Rough figures, taken from calculations and perturbed at random

Indium on the gallium site neighboring calcium on the gallium site in monoclinic Ga2O3 was studied in approximate DFT-HSE06, where its ε(0/-1) − Ev equals 0.89 eV.

Within approximate DFT-HSE06, gallium on the titanium site neighboring aluminum on the titanium site in rutile TiO2 (No. 136) (remark: sensitive to the host's soft mode; the host may rearrange around Al_Ti–Ga_Ti(+1)) is found to have an ε(+1/0) − Ev of 0.8 eV.

Within approximate DFT-HSE06, Al on Si's site in HfSiO4 (I41/amd) is found to have an ε(0/-1) − Ev of 0.44 eV.

Within approximate DFT-HSE06, Pt on Si's site next to interstitial C in diamond cubic Si (Fd-3m) (remark: Pt_Si–C_i(0) can rearrange into a lower defect; the host may rearrange around Pt_Si–C_i(0); Pt_Si–C_i can rearrange into a lower defect) is found to have an ε(0/-1) − Ev of 0.25 eV.

Ta on Hf's site next to interstitial O in HfZrO4 (Pc) (an ordered alloy) was studied in approximate DFT-HSE06 (remark: the host may rearrange around Ta_Hf–O_i(-4); some electrons of Ta_Hf–O_i(-4) may be the host's own; the host may rearrange around Ta_Hf–O_i(-7); Ta_Hf–O_i(-7) may not be converged; some electrons of Ta_Hf–O_i(-7) may be the host's own), where its ε(-4/-7) − Ev equals 5.11 eV.

Within approximate DFT-HSE06, tungsten on the indium site neighboring nitrogen on the oxygen site in bixbyite In2O3 (remark: the host may rearrange around N_O–W_In(+5); N_O–W_In(+5) may not be converged) is found to have an ε(+5/+4) − Ev of 0.57 eV.

Hf on La's site next to Sr on La's site in hexagonal La2O3 (P-3m1) was studied in approximate DFT-HSE06, where its ε(0/-1) − Ev equals 5.31 eV.

Zirconium on the aluminum site neighboring fluorine on the oxygen site in alpha-Al2O3 was studied in approximate DFT-HSE06, where its ε(-1/-2) − Ev equals 7.44 eV.

C on O's site next to C on O's site in monoclinic HfO2 (P21/c) was studied in approximate DFT-HSE06 (remark: a level of C_O–C_O may be missing), where its ε(-1/-2) − Ev equals 4.01 eV.

Oxygen at an interstitial site neighboring aluminum on the silicon site in 4H-SiC (No. 186) was studied in approximate DFT-HSE06, where its ε(+1/0) − Ev equals 0.39 eV.

Within approximate DFT-HSE06, Sb on Si's site next to a vacancy of Ge in zinc-blende SiGe (F-43m) (an ordered alloy) (remark: Sb_Si–v_Ge(-1) can rearrange into a lower defect; Sb_Si–v_Ge(-2) can rearrange into a lower defect; Sb_Si–v_Ge can rearrange into a lower defect) is found to have an ε(-1/-2) − Ev of 1.37 eV.

Lanthanum on the calcium site neighboring lanthanum on the calcium site in fluorite CaF2 was studied in approximate DFT-HSE06, where its ε(+2/+1) − Ev equals 7.48 eV.